{"compound": "Sc6AlAs3P2", "space_group": "C2/m", "method": "ML-r²SCAN", "resistivity × MFP along the best axis [×10⁻¹⁶ Ω m²]": 26.0}